{"compound": "monolayer PdS2/VS2", "method": "ML-r2SCAN+rVV10", "work of adhesion W_adh for rigid separation [J/m2]": 0.31}